Task: estimate the ML-DFT-HSE06 result for Sr2LaNbO6 (C2/m).
Answer: static dielectric constant 37.5